Estimates for ideal, clean interfaces

Crystal, Theory, Remark, Work of separation [J/m²]
P63/mmc La(0001) on P63/mmc K3P(0001), ML-r2SCAN+rVV10, this method failed a lab check: work of separation, 0.56
P63/mmc Ta2GaC(0001) on P212121 BaSiO3(001), ML-r2SCAN+rVV10, this method failed a lab check: work of separation, 1.04
cubic Ir3Ge7 (110)/orthorhombic BaPbO3 (121) junction, ML-r2SCAN+rVV10, this method failed a lab check: work of separation, 2.32
orthorhombic CrB4 (101)/tetragonal Cr5B3 (001) junction, ML-r2SCAN+rVV10, -, 5.91
hexagonal TaB2 (10-11)/tetragonal NbTe4 (111) junction, ML-r2SCAN+rVV10, -, 1.29
P21 HfZrO4(001) [ferroelectric hafnia (100)] on Fm-3m SnTe(100), ML-r2SCAN+rVV10, -, 0.45
hexagonal Ti2AlN (10-10)/tetragonal NbRu (110) junction, ML-r2SCAN+rVV10, -, 2.62
cubic SrHg (111)/rhombohedral La4Ti3O12 (0001) junction, ML-r2SCAN+rVV10, this method failed a lab check: work of separation, 1.63
Ag (111) deposited on Mo-terminated A15-structured Mo3Si (110), ML-r2SCAN+rVV10, "this method has passed no lab check, and failed one on pairs that react", 2.71
orthorhombic InS (100)/cubic K2Te (110) junction, ML-r2SCAN+rVV10, -, 0.42
cubic Ta3Al2C (100)/tetragonal HfSiS (001) junction, ML-r2SCAN+rVV10, -, 1.6
cubic FeNi3 (110)/cubic LiGa (110) junction, ML-r2SCAN+rVV10, -, 3.24
Ce (111) deposited on Si-terminated A15-structured V3Si (111), ML-r2SCAN+rVV10, "this method has passed no lab check, and failed one on pairs that react", 3.17
cubic CuI (110)/rhombohedral B6As (10-11) junction, ML-r2SCAN+rVV10, -, 1.3
tetragonal Cu2HgGeS4 (001)/cubic KZnF3 (100) junction, ML-r2SCAN+rVV10, -, 0.54
cubic Mo3Ge (111)/cubic MgCu2 (100) junction, ML-r2SCAN+rVV10, -, 3.35